Surrogate-model predictions

formula  method  remark  reversible work per unit area to separate the interface into two free surfaces [J m⁻²]
Ce(001)/B-terminated CuAl2-type W2B(001) stack  surrogate r²SCAN+rVV10  this method has passed no lab check, and failed one on pairs that react  3.69